crystal  symmetry  functional  total (electronic + ionic) dielectric constant
tetragonal Al3AgHgTe2P4  P-4m2, No. 115  ML-r²SCANh  11.8
orthorhombic Ga2RhN3  Imm2, No. 44  ML-DFT-r2SCAN  15.3
monoclinic Nd2FeAlO6  P21/c, No. 14  ML-DFT-HSE06  23.0
tetragonal silver tungsten sulfide  I-42m, No. 121  ML-r²SCAN and r²SCAN+rVV10  6.25